Values estimated by a neural network.

ML-r²SCAN+U+rVV10 run on monoclinic Rb₃Fe₂Cl₈ in C2/m finished: resistivity–mean free path product along the best axis = 92 ×10⁻¹⁶ Ω m²
ML-DFT-r2SCAN run on rhombohedral Ca₄Be₃Fe₃Co₂ in R3̄m finished: resistivity–mean free path product along the best axis = 21.9 ×10⁻¹⁶ Ω m²
ML-DFT-r2SCAN run on CaRh6Ge3As in P-6m2 finished: resistivity–mean free path product along the best axis = 18.7 ×10⁻¹⁶ Ω m²
ML-DFT-r2SCAN run on MgZr2Pt2 in P4/mbm finished: resistivity–mean free path product along the best axis = 10.8 ×10⁻¹⁶ Ω m²
ML-DFT-r2SCAN run on tetragonal Y₃Ga₄Ge in I4/mcm finished: resistivity–mean free path product along the best axis = 21.9 ×10⁻¹⁶ Ω m²
ML-DFT-r2SCAN run on tetragonal YVGe in P4/nmm finished: resistivity–mean free path product along the best axis = 18.4 ×10⁻¹⁶ Ω m²
ML-DFT-r2SCAN run on trigonal La₄Sn₅Sb₂ in P3̄1m finished: resistivity–mean free path product along the best axis = 25.0 ×10⁻¹⁶ Ω m²
ML-DFT-r2SCAN run on rhombohedral Hf₃Rh₈Sn in R3m finished: resistivity–mean free path product along the best axis = 16.7 ×10⁻¹⁶ Ω m²
ML-DFT-r2SCAN run on Nb3Fe2Ga3 in Immm finished: resistivity–mean free path product along the best axis = 15.3 ×10⁻¹⁶ Ω m²
ML-DFT-r2SCAN run on orthorhombic Pb₃GeO in Pmc2₁ finished: resistivity–mean free path product along the best axis = 26.4 ×10⁻¹⁶ Ω m²
ML-DFT-r2SCAN run on tetragonal SrSiSn₂Mo₃Pd₄ in P4₂/mcm finished: resistivity–mean free path product along the best axis = 16.6 ×10⁻¹⁶ Ω m²
ML-DFT-r2SCAN run on tetragonal HfNiRhAg in P4mm finished: resistivity–mean free path product along the best axis = 24.9 ×10⁻¹⁶ Ω m²
ML-DFT-r2SCAN run on tetragonal Mg₄ZnAg in P4/mmm finished: resistivity–mean free path product along the best axis = 10.4 ×10⁻¹⁶ Ω m²
ML-DFT-r2SCAN run on orthorhombic Ti₆Nb₅Ir in Immm finished: resistivity–mean free path product along the best axis = 6.74 ×10⁻¹⁶ Ω m²
ML-DFT-r2SCAN run on Ni2RhIrSi2 in P4mm finished: resistivity–mean free path product along the best axis = 12.8 ×10⁻¹⁶ Ω m²
ML-DFT-r2SCAN run on orthorhombic Ba₇ZnW₄N₇ in Cmmm finished: resistivity–mean free path product along the best axis = 28.9 ×10⁻¹⁶ Ω m²
ML-DFT-r2SCAN run on Ti3NiIr2Rh2Al in Amm2 finished: resistivity–mean free path product along the best axis = 14.0 ×10⁻¹⁶ Ω m²
ML-DFT-r2SCAN run on tetragonal Nb₆Fe₂Co₄AsP₂ in I4/mcm finished: resistivity–mean free path product along the best axis = 24.1 ×10⁻¹⁶ Ω m²
ML-DFT-r2SCAN run on Eu3Y2TiZn3Sn9 in Pmmm finished: resistivity–mean free path product along the best axis = 20.7 ×10⁻¹⁶ Ω m²
ML-r²SCAN+rVV10 run on MgIn4SnTe8 in R3m finished: resistivity–mean free path product along the best axis = 68.6 ×10⁻¹⁶ Ω m²
ML-DFT-r2SCAN run on Sr2Pt4ZnGe3 in P-4m2 finished: resistivity–mean free path product along the best axis = 11.3 ×10⁻¹⁶ Ω m²
ML-DFT-r2SCAN run on tetragonal ordered Mo₁.₅W₁.₅Pd₂Rh₃ in I4̄ finished: resistivity–mean free path product along the best axis = 10.4 ×10⁻¹⁶ Ω m²
ML-DFT-r2SCAN run on W4Cr3Rh12Pd9 in C2 finished: resistivity–mean free path product along the best axis = 15.8 ×10⁻¹⁶ Ω m²
ML-DFT-r2SCAN run on orthorhombic Cu₂MgSbSe₄ in Pmmn finished: resistivity–mean free path product along the best axis = 26.8 ×10⁻¹⁶ Ω m²
ML-DFT-r2SCAN run on rhombohedral La₂NiRu₉ in R3̄m finished: resistivity–mean free path product along the best axis = 11.3 ×10⁻¹⁶ Ω m²
ML-DFT-r2SCAN run on rhombohedral Co₃In₂S₂ in R3̄m finished: resistivity–mean free path product along the best axis = 79 ×10⁻¹⁶ Ω m²
ML-DFT-r2SCAN run on Sr3Zn2In in Cmmm finished: resistivity–mean free path product along the best axis = 14.6 ×10⁻¹⁶ Ω m²
ML-DFT-r2SCAN run on tetragonal La₂Ru₃ZnGe₄ in P4̄m2 finished: resistivity–mean free path product along the best axis = 14.5 ×10⁻¹⁶ Ω m²
ML-DFT-r2SCAN run on trigonal TiCo₃Ga₂C₂ in P3m1 finished: resistivity–mean free path product along the best axis = 17.6 ×10⁻¹⁶ Ω m²
ML-r²SCAN+rVV10 run on LiMn3CuAs2PtS6 in P63/mcm finished: resistivity–mean free path product along the best axis = 38.2 ×10⁻¹⁶ Ω m²
ML-DFT-r2SCAN run on Ta2AuN in Pmmn finished: resistivity–mean free path product along the best axis = 16.3 ×10⁻¹⁶ Ω m²
ML-DFT-r2SCAN run on tetragonal Ba₂CaCo₂ in P4/mbm finished: resistivity–mean free path product along the best axis = 51.2 ×10⁻¹⁶ Ω m²